Surrogate-model predictions for known or invented materials (not calculations).

[ML-r2SCAN] Rh3Pd4GaIn4Y2 (P4, No. 75): avg. Im ε_inter for λ from 800 to 2500 nm = 36.5
[ML-r2SCAN] InFePt2 (Fm-3m, No. 225): avg. Im ε_inter for λ from 800 to 2500 nm = 24.8
[ML-r2SCAN] Pt2Zr2Hf3 (C2/m, No. 12): avg. Im ε_inter for λ from 800 to 2500 nm = 41.9
[ML-r2SCAN+rVV10] Bi12Ni2In7Mg6Sb6 (P422, No. 89): avg. Im ε_inter for λ from 800 to 2500 nm = 36.0
[ML-r2SCAN] SnCo2 (P63/mmc, No. 194): avg. Im ε_inter for λ from 800 to 2500 nm = 34.0
[ML-r2SCAN] Ag8Sc (I4/mmm, No. 139): avg. Im ε_inter for λ from 800 to 2500 nm = 43.6
[ML-r2SCAN] GaIn2Mg3 (Cmmm, No. 65): avg. Im ε_inter for λ from 800 to 2500 nm = 22.5
[ML-r2SCAN] La2Y2Al3SiPd8 (P-6m2, No. 187): avg. Im ε_inter for λ from 800 to 2500 nm = 35.9
[ML-r2SCAN] AuFe6Sb2 (P-62m, No. 189): avg. Im ε_inter for λ from 800 to 2500 nm = 42.4
[ML-r2SCAN] Pd3ScH2 (Imm2, No. 44): avg. Im ε_inter for λ from 800 to 2500 nm = 18.0
[ML-r2SCAN+rVV10] NbCo2SSe2 (P21/m): avg. Im ε_inter for λ from 800 to 2500 nm = 10.5
[ML-r2SCAN] Mg2Cr2Tl2O (I4/mmm, No. 139): avg. Im ε_inter for λ from 800 to 2500 nm = 24.9
[ML-r2SCAN] ordered Al0.5In2Ga0.5Au8 (Immm, No. 71): avg. Im ε_inter for λ from 800 to 2500 nm = 47.6
[ML-r2SCAN] Al2Ni4YU2 (C2/m, No. 12): avg. Im ε_inter for λ from 800 to 2500 nm = 45.8
[ML-r2SCAN] Na3PtGa2 (Cmmm): avg. Im ε_inter for λ from 800 to 2500 nm = 28.4
[ML-r2SCAN] AlGaAu2Y (I-4m2, No. 119): avg. Im ε_inter for λ from 800 to 2500 nm = 24.7
[ML-r2SCAN] AuNiHf (P4/mmm, No. 123): avg. Im ε_inter for λ from 800 to 2500 nm = 10.2
[ML-r2SCAN] Zn2PtSb8 (C2/m, No. 12): avg. Im ε_inter for λ from 800 to 2500 nm = 46.0
[ML-r2SCAN] Pt5Ti4Sc (P4/mmm, No. 123): avg. Im ε_inter for λ from 800 to 2500 nm = 36.5
[ML-r2SCAN] Cu2Si (Cm): avg. Im ε_inter for λ from 800 to 2500 nm = 51.5
[ML-r2SCAN] Cu2Pd8Ge (C2/m, No. 12): avg. Im ε_inter for λ from 800 to 2500 nm = 53.3
[ML-r2SCAN] Sr2GeSe4 (I4/mmm, No. 139): avg. Im ε_inter for λ from 800 to 2500 nm = 2.8
[ML-r2SCAN] Y2ZnRh8N (I4/mcm): avg. Im ε_inter for λ from 800 to 2500 nm = 55.1
[ML-r2SCAN] La2Se (Pnnm, No. 58): avg. Im ε_inter for λ from 800 to 2500 nm = 34.8